Approximate values from a learned model for materials that may not exist (not simulated directly).

With ML-r²SCAN+rVV10, we obtain for Pb2BeCl2F4 in Cm, No. 8 (temp. 300 K) an isochoric heat capacity of 2.08 MJ/(m³ K). Calculations on SnC (tin carbide) in R3m, No. 160 (temp. 300 K) with ML-r2SCAN yield an isochoric heat capacity of 1.86 MJ/(m³ K). Calculations on C11H7AuIN in P-1, No. 2 (temp. 300 K) with ML-r²SCAN+rVV10 yield an isochoric heat capacity of 1.45 MJ/(m³ K). With ML-r2SCAN, we obtain for CuAs2O6 in P-31m, No. 162 (temp. 300 K) an isochoric heat capacity of 2.89 MJ/(m³ K). Calculations on Fe3GaSc2O9 in I-42m, No. 121 (temp. 300 K) with ML-r2SCAN yield an isochoric heat capacity of 2.91 MJ/(m³ K). With ML-r2SCAN, we obtain for Cr2(CN2)3 (chromium carbodiimide) in R-3c, No. 167 (temp. 300 K) an isochoric heat capacity of 2.25 MJ/(m³ K). With ML-r²SCAN+U, we obtain for CuCo2(AsO4)2 in P-1 (at 300 K) an isochoric heat capacity of 2.55 MJ/(m³ K). Calculations on AgGaSiTe4 in I-4 (at 300 K) with ML-r²SCAN+rVV10 yield an isochoric heat capacity of 1.29 MJ/(m³ K). With ML-r²SCAN+rVV10, we obtain for SnSiAs2 in P3m1 (at 300 K) an isochoric heat capacity of 1.47 MJ/(m³ K). With ML-r2SCAN, we obtain for ScTaON2 in C2/m (at 300 K) an isochoric heat capacity of 2.48 MJ/(m³ K). With ML-r²SCAN+U, we obtain for Zn2PO4 in C2/m, No. 12 (temp. 300 K) an isochoric heat capacity of 2.32 MJ/(m³ K). With ML-r2SCAN, we obtain for BaCaAl4S8 in Imm2 (at 300 K) an isochoric heat capacity of 1.54 MJ/(m³ K). With ML-r²SCAN+rVV10, we obtain for LiGaSiTe4 in I-4 (at 300 K) an isochoric heat capacity of 1.26 MJ/(m³ K). Calculations on Gd2HfO5 in P21/c (at 300 K) with ML-r2SCAN yield an isochoric heat capacity of 2.46 MJ/(m³ K). With ML-r2SCAN, we obtain for Sr2CaLu8SbO16 in P-4m2 (at 300 K) an isochoric heat capacity of 2.40 MJ/(m³ K). With ML-r2SCAN, we obtain for Sc2S3 (scandium(III) sulfide) in P2_1/m, No. 11 (temp. 300 K) an isochoric heat capacity of 1.73 MJ/(m³ K).